Surrogate-model predictions

We ran ML-r2SCAN+rVV10 on In5 Pt2 Sr4 [P2/m] and found that its unscreened plasma energy of the conduction electrons is 4.02 eV. We ran ML-r2SCAN+rVV10 on Ag1 Au1 S6 Sb2 [P-1] and found that its C11 is 44 GPa.